Surrogate-model predictions

Compound  Space group  Case  Theory  Result
diamond (C)  -  aluminum-bismuth pair (Al(C)–Bi(C))  surrogate HSE06 hybrid DFT  complex binding energy ((Al(C)–Bi(C))⁰ formed from Al(C)⁻¹ + Bi(C)⁺¹, positive = bound) 1.02 eV
rutile GeO2  P42/mnm  Ga on Ge's site next to Mg on Ge's site  ML-predicted HSE06 hybrid DFT  complex binding energy (n-type limit, E_F = E_c, positive = bound) -0.84 eV